Surrogate-model predictions

surrogate r²SCAN+rVV10 predicts that monoclinic Ni3Sn4(001)/tetragonal BaNb7O9(001) has an interfacial work of separation of 1 J m-2.
surrogate r²SCAN+rVV10 predicts that orthorhombic PtF4(100)/palmierite-type Ba3V2O8(0001) has an interfacial work of separation of 0.8 J m-2.